{"formula": "CaBaP", "sg": "I4/mmm, tetragonal", "xc": "ML-r2SCAN+rVV10", "vibrational free energy (600 K) [meV/atom]": -189}
{"formula": "Pd3Ir12V12HfLa6", "sg": "R3, rhombohedral", "xc": "ML-r²SCAN", "unscreened plasma energy of free electrons [eV]": 2.0}
{"formula": "Sc6AsSb3Se2", "sg": "C2/m, monoclinic", "xc": "ML-r²SCAN", "reflectance (650 nm) [%]": 38}
{"formula": "Ni2MnK", "sg": "P4/mmm, tetragonal", "xc": "ML-r²SCAN", "lead of parallel spins over the best other order [meV per magnetic atom]": -13}